Estimated by a model fitted to DFT

Within estimated HSE06, Bi_Si–V_Si pair [+3] in SiC (space group F-43m) (3C) is found to have a migration barrier of 7.3 eV.